Neural-network predictions for possibly hypothetical materials (not first-principles results)

At the ML-r2SCAN+U and PBEsol+U level, LaTmO3 (space group Pnma) shows a static dielectric constant ε_0 of 33.2.